Surrogate-model predictions

Crystal & Theory & Remark & Work of separation per unit area [J/m^2] \\
\hline
Fm-3m CoSi2(111) on P63/mmc Mg(10-10) & ML-estimated r2SCAN+rVV10 & - & 2.05 \\
indium(110)/ruthenium diantimonide (010) interface & ML-estimated r2SCAN+rVV10 & this method failed a lab check: work of separation & 1.36 \\